Learned estimates of DFT results for known or invented materials:

Q: What does ML-r2SCAN give for Na₇SrHf₃F₂₁ in Pc?
A: The E(VB) − E(VB−1) is 0.000 eV.

Task: estimate the ML-r2SCAN+rVV10 result for YRh in P63/mmc.
Answer: second-order elastic constant C11 152 GPa

Q: What does ML-r2SCAN give for Sr2HgS3 in Fdd2?
A: The e⁻ polaron eff. mass is 0.42 m_0.

Task: estimate the ML-r2SCAN result for Th₂Hf₃ in Cmcm.
Answer: reflectance at 650 nm 63.9 %